Surrogate-model predictions

Task: estimate the surrogate HSE06 result for a complex of substitutional Ga on the Ge sublattice and Zn replacing a Ge atom in Ge-I.
Answer: binding energy (positive if they attract) (Ga_Ge(-1) + Zn_Ge(-2) + h⁺ → Ga_Ge–Zn_Ge(-2)) -0.38 eV

Task: estimate the ML-HSE06 result for N at a site normally held by O next to an interstitial C atom in Hf0.5Zr0.5O2 in hafnia's polar orthorhombic form, with Hf and Zr in alternate (001) planes.
Answer: energy gain upon N_O(+3) + C_i(+4) → N_O–C_i(+7) -0.98 eV

Q: What does ML-HSE06 give for the F interstitial next to the C-on-N substitution in wurtzite GaN?
A: The energy lowering upon pairing, C_N(-1) + F_i(-1) → C_N–F_i(-2) is -0.46 eV.

Q: What does estimated HSE06 give for the Mg_Sn-V_Sn complex in rutile SnO2?
A: The binding energy (positive if they attract) (Mg_Sn(-1) + v_Sn(0) → Mg_Sn–v_Sn(-1)) is 1.57 eV.

Q: What does surrogate HSE06 give for a nearest-neighbor pair of P replacing an O atom and Fe substituting for Ga in β-Ga2O3?
A: The binding energy of the neutral pair is 0.36 eV.

Task: estimate the ML-HSE06 result for a nearest-neighbor pair of a manganese atom at an interstitial site and arsenic at a gallium site in zinc-blende GaAs.
Answer: complex binding energy with E_F at mid-gap 0.74 eV

Q: What does surrogate HSE06 give for a single Cd atom replacing Al paired with interstitial Cu at nearest-neighbour distance in α-Al2O3?
A: The binding energy, neutral complex from neutral partners is 7.38 eV.

Task: estimate the estimated HSE06 result for In occupying one Sn site immediately neighbouring substitutional Mg on the Sn site in litharge-type SnO.
Answer: binding energy (positive if they attract) (In_Sn(-1) + Mg_Sn(0) → In_Sn–Mg_Sn(-1)) 0.08 eV

Task: estimate the surrogate HSE06 result for interstitial Cl next to interstitial Li in silicon.
Answer: binding energy with the Fermi level at mid-gap -0.04 eV

Q: What does ML-HSE06 give for Mg on Zn's site next to Ta on Zn's site in wurtzite ZnO?
A: The binding energy when E_F lies at the valence band's top is 0 eV.

Q: What does estimated HSE06 give for Re on Al's site next to interstitial H in wurtzite AlN in P63mc?
A: The binding energy (positive if they attract) (between neutral defects) is 2.53 eV.

Task: estimate the surrogate HSE06 result for the nearest-neighbour configuration of substitutional O on the As site and an empty B lattice site in zinc-blende BAs.
Answer: equilibrium binding energy at the conduction band's bottom 1.74 eV

Task: estimate the estimated HSE06 result for Fe on the C site next to S at a C site in 3C-SiC in F-43m.
Answer: association energy for Fe_C(0) + S_C(+2) → Fe_C–S_C(+2) 0.09 eV

Task: estimate the surrogate HSE06 result for La substituting for In and one Mg atom in place of a host In atom on neighbouring sites in CuAu-I ordered InGaAs2 in P-4m2 (an ordered alloy).
Answer: stabilization energy of the pair in La_In(0) + Mg_In(-1) → La_In–Mg_In(-1) 0.01 eV

Task: estimate the ML-HSE06 result for As on La's site next to a vacancy of O in hexagonal La2O3.
Answer: complex binding energy, As_La(-4) + v_O(0) → As_La–v_O(-4) 1.31 eV

Task: estimate the ML-estimated HSE06 result for Zn replacing a Si atom beside F replacing a N atom in sinoite (Si2N2O).
Answer: energy lowering upon pairing, F_N(-2) + Zn_Si(-2) → F_N–Zn_Si(-4) -1.59 eV

Q: What does ML-HSE06 give for a nearest-neighbor pair of a sodium atom at an interstitial site and silicon on the zirconium site in monoclinic ZrO2?
A: The binding energy (positive if they attract) (between neutral defects) is 1.29 eV.

Q: What does surrogate HSE06 give for a single K interstitial as a nearest neighbour of Mg on the C sublattice in C in Fd-3m?
A: The binding energy of the neutral pair is 5.95 eV.

Task: estimate the ML-HSE06 result for a complex of Ba substituting for In and Si on the In sublattice at nearest-neighbour separation in zinc-blende InP.
Answer: binding energy (positive if they attract) (Ba_In(-1) + Si_In(+1) → Ba_In–Si_In(0)) 0.62 eV

Task: estimate the estimated HSE06 result for Y on Hf's site next to interstitial O in polar orthorhombic HfO2.
Answer: binding energy (positive if they attract) (Y_Hf(0) + O_i(+2) → Y_Hf–O_i(+2)) 0.67 eV

Q: What does ML-predicted HSE06 give for one Mg atom in place of a host Cd atom directly beside one Na atom in place of a host Cd atom in zinc-blende CdTe?
A: The binding energy at E_F = the valence band's top is 0.03 eV.

Q: What does ML-estimated HSE06 give for Re on Si's site next to interstitial Na in alpha-quartz SiO2 in P3221?
A: The binding energy (positive if they attract) (Re_Si(-1) + Na_i(-1) → Re_Si–Na_i(-2)) is 0.81 eV.

Task: estimate the surrogate HSE06 result for Te at a site normally held by O paired with Al occupying one In site at nearest-neighbour distance in bixbyite In2O3.
Answer: complex binding energy with E_F at mid-gap 1.05 eV

Q: What does ML-predicted HSE06 give for the 1NN complex of the B-on-Si substitution with the Mg_Si substitutional defect in HfSiO4 in I41/amd?
A: The binding energy with the Fermi level at the conduction band's bottom is -0.52 eV.

Task: estimate the ML-predicted HSE06 result for the Cl_N-Na_B complex in h-BN.
Answer: energy lowering upon pairing, Cl_N(+2) + Na_B(-2) → Cl_N–Na_B(0) 4.53 eV

Q: What does ML-HSE06 give for Ga on the La site beside Ca substituting for La in rhombohedral LaAlO3?
A: The binding energy associated with Ca_La(-1) + Ga_La(+1) → Ca_La–Ga_La(0) is 0.25 eV.

Q: What does ML-estimated HSE06 give for chlorine at an oxygen site paired with yttrium substituting for magnesium in MgO in Fm-3m?
A: The binding energy associated with Cl_O(+1) + Y_Mg(0) → Cl_O–Y_Mg(+1) is 0.11 eV.

Task: estimate the surrogate HSE06 result for substitutional Y on the Ca site and Mg substituting for Ca side by side in fluorite CaF2.
Answer: neutral binding energy 0.39 eV

Task: estimate the surrogate HSE06 result for a complex of a F interstitial and interstitial H in sphalerite ZnSe.
Answer: binding energy of the neutral pair 2.92 eV

Q: What does ML-predicted HSE06 give for Fe on Zn's site next to a vacancy of Zn in InGaZnO4 in P2/m (an ordered alloy)?
A: The binding energy (attraction positive) for Fe_Zn(+1) + v_Zn(-1) → Fe_Zn–v_Zn(0) is 0.79 eV.